Surrogate-model predictions

formula, space group, case, method, remark, result
4H-SiC, -, Fe_C substitution beside a B_C substitution, ML-estimated HSE06, shallow levels aren't counted, transition level above valence band (+1/0) 1.26 eV
wurtzite AlN, -, carbon atom at an interstitial site next to a Mn_i interstitial, ML-HSE06, shallow levels aren't counted, ε(0/-1) above the valence band maximum 3.7 eV
α-quartz SiO2, -, Sr on Si's site next to interstitial F, estimated HSE06, shallow levels aren't counted, ε(-2/-3) − E_V 4.39 eV
"crystalline InGaZnO4, with Ga and Zn ordered in rows", -, nearest-neighbor pair of tungsten replacing an indium atom and beryllium substituting for zinc, ML-HSE06, shallow levels aren't counted, +2/+1 ionization level above the VBM 2.67 eV
alpha-quartz GeO2, P3121, K interstitial beside Y in place of one Ge atom, surrogate HSE06, shallow levels aren't counted, ε(+1/0) referenced to the valence band edge 1.33 eV
A-La2O3, -, complex of Mg substituting for La and Ta substituting for La, estimated HSE06, shallow levels aren't counted, thermodynamic charge transition level (-1/-3) from the valence band 5.11 eV
"SiGe, ordered as zinc blende (the real alloy is random)", -, P on Si's site next to interstitial K, surrogate HSE06, shallow levels aren't counted, +2/0 thermodynamic level (from VBM) 0.84 eV
bulk 2H-WSe2, -, nearest-neighbour pair of the Cl_i defect and Be at a site normally held by W, estimated HSE06, shallow levels aren't counted, -1/-3 level relative to the VBM 1.02 eV